Surrogate-model predictions

- Ni(111) on BaWO4(101) (scheelite structure): surrogate r2SCAN+rVV10 (remark: this method failed a lab check: a work of adhesion's change between two substrates) work of separation 0.69 J m-2
- Ga(010) on Ni2B(101) (CuAl2 structure): surrogate r2SCAN+rVV10 (remark: this method has passed no lab check, and failed one on pairs that react) work of separation 3.34 J m-2
- BaSrTi2O6 (110) [perovskite (100)] with a KTaO3 (100) overlayer: surrogate r2SCAN+rVV10 work of separation 1.19 J m-2
- Cmcm ZrSi2(010) on Pa-3 MgTe2(100): surrogate r2SCAN+rVV10 (remark: this method failed a lab check: work of separation) work of separation 2.08 J m-2
- InOF (011) with a Pd (110) overlayer: surrogate r2SCAN+rVV10 (remark: this method failed a lab check: work of separation) work of separation 1.26 J m-2
- ScPt (110) with a bcc W (111) overlayer: surrogate r2SCAN+rVV10 work of separation 3.57 J m-2
- orthorhombic BaTiO3 (100) with an Ir2P (111) overlayer: surrogate r2SCAN+rVV10 (remark: this method failed a lab check: work of separation) work of separation 1.44 J m-2
- CuTe (001) with a MnPt (001) overlayer: surrogate r2SCAN+rVV10 work of separation 1.73 J m-2